Surrogate-model predictions

According to ML-predicted HSE06, the vacancy-Sn pair (V_Hf–Sn_Hf) in orthorhombic HfO2 (space group Pca2_1, orthorhombic) has a binding energy of the complex (positive means attraction) for Sn_Hf^× + V_Hf′′′′ ⇌ (Sn_Hf-V_Hf)′′′′ of 0.28 eV.
According to ML-estimated HSE06, the Be-Ag pair (Be_Zr–Ag_Zr) in monoclinic ZrO2 has a binding energy of the complex (positive means attraction) for Ag_Zr^× + Be_Zr^• ⇌ (Ag_Zr-Be_Zr)^• of 1.24 eV.
At the ML-predicted HSE06 level, the Ge-Cu pair (Ge_Ga–Cu_Ga) in wurtzite GaN shows a binding energy of the complex (positive means attraction) for Fermi energy at the conduction band edge of 0.95 eV.
At the ML-estimated HSE06 level, the Ge-Be pair (Ge_i–Be_Ge) in rutile GeO2 shows a binding energy of the complex (positive means attraction) for neutral pair from neutral constituents of 8.45 eV.
At the estimated HSE06 level, Cd on C's site next to interstitial O in 4H-SiC (space group P63mc) shows a binding energy of the complex (positive means attraction) for Cd_C′ + O_i^× ⇌ (Cd_C-O_i)′ of 1 eV.
At the surrogate HSE06 level, the Se-Na pair (Se_S–Na_Mo) in 2H-MoS2 shows a binding energy of the complex (positive means attraction) for Na_Mo′ + Se_S^× ⇌ (Na_Mo-Se_S)′ of 0.25 eV.
According to estimated HSE06, the Li-In pair (Li_Si–In_Ge) in zinc blende SiGe (alloy in an ordered configuration) has a binding energy of the complex (positive means attraction) for In_Ge′ + Li_Si^× ⇌ (In_Ge-Li_Si)′ of 0.63 eV.
According to surrogate HSE06, the Be-S pair (Be_i–S_O) in wurtzite ZnO has a binding energy of the complex (positive means attraction) for S_O^× + Be_i^•• ⇌ (S_O-Be_i)^•• of 0.01 eV.
According to ML-predicted HSE06, the Si-Sb pair (Si_In–Sb_In) in bixbyite In2O3 has a binding energy of the complex (positive means attraction) for Fermi energy at the conduction band edge of -0.23 eV.
At the surrogate HSE06 level, the vacancy-Ca pair (V_Mg–Ca_Mg) in cubic MgO (space group Fm-3m, cubic) shows a binding energy of the complex (positive means attraction) for Ca_Mg^× + V_Mg^• ⇌ (Ca_Mg-V_Mg)^• of 0.68 eV.
At the ML-estimated HSE06 level, the P-C pair (P_O–C_O) in beta-Ga2O3 (space group C2/m, monoclinic) shows a binding energy of the complex (positive means attraction) for C_O^•••• + P_O^••• ⇌ (C_O-P_O)^••••••• of -1.95 eV.
At the estimated HSE06 level, the Ni-Sc pair (Ni_i–Sc_Al) in α-Al2O3 (space group R-3c, rhombohedral) shows a binding energy of the complex (positive means attraction) for neutral pair from neutral constituents of 0.47 eV.